Estimates, from a fitted model

Table. ML-estimated thermionic work function [eV].
Na2H4AuN3O2 (C2/c, #15) is 4.64
La0.09Sr0.91B6 is 2.96
Al0.04Mn0.96B is 4.57
Dy6MnRe2 is 3.12
La0.63Ca0.37B6 is 2.68
Sb2Cl0.4I1.6O2F11 is 6.21
Eu0.8Ce0.2B6.2 is 3.25
TmInO3 is 4.36